Estimated by a model fitted to DFT

Formula	Space group	System	Theory	Result
silicon	-	Ag on Si's site next to Pd on Si's site	ML-estimated HSE06	binding energy (positive if they attract) (Fermi level at the valence band's top) 1.34 eV
InGaZnO4	P2/m	B on Ga's site next to Mn on Zn's site, an ordered alloy	ML-predicted HSE06	binding energy (positive if they attract) (Fermi level at mid-gap) 0.09 eV
4H-SiC	-	Cd_C-Ga_Si complex	ML-predicted HSE06	binding energy (positive if they attract) (Cd_C(+2) + Ga_Si(-1) → Cd_C–Ga_Si(+1)) 1.59 eV
monoclinic HfO2	P21/c	As on Hf's site next to interstitial O	ML-HSE06	binding energy of the pair in charge state +3 -0.05 eV